# Properties predicted by machine learning (not simulated directly)

crystal  space group  case  method  remark  result
BaLaZr2PO5  P4/nmm  -  ML-G0W0 with spin-orbit coupling  -  estimated bandgap energy 1.76 eV
Ba6Sr2Be3ZnAs8  Pmc21  -  ML-r2SCAN and r2SCAN+rVV10  -  ε∞ 8.7
half-Heusler LiGaSi  -  -  ML-r²SCAN  -  static dielectric constant κ 20.0
Pt11Si5  I-42m  Pt vacancy diffusion, path: the easiest  ML-r2SCAN on a learned potential's paths  -  diffusion barrier 1.35 eV
Li18Ca2Sc2O17  Cmcm  antisite Sc on the Ca sublattice, at the chemical potential limit most favorable to the defect  ML-r2SCAN with HSE06 band edges  further charges may be stable  formation energy with the Fermi level at midgap 0.32 eV
HfGe4Bi5  P2/m  -  ML-r²SCAN  -  shear modulus G 18.7 GPa
Fe2RuHg  P42/mcm  -  ML-r²SCAN  -  shear modulus G 41.6 GPa
ScAs on BAs(001)  -  -  ML-r²SCAN  -  interface energy E_int 1.13 J/m^2
R-3m RbLaO2 (0001) covered by P63/mmc MnTe (11-20)  -  -  ML-r2SCAN+rVV10 with HSE06 band edges  -  valence band offset Ev(MnTe) − Ev(RbLaO2) -0.26 eV
Cs2BeTiO4  F-43m  -  ML-r²SCAN  -  electron effective mass 2.77 m₀
NaLaAl4Si4  C2/m  (001) facet  ML-RPBE  -  ΔE_CH3* (RPBE) 0.86 eV
Rh7PdCu6Te  Pmm2  (001) surface  ML-RPBE  -  H adsorption energy (RPBE) -0.30 eV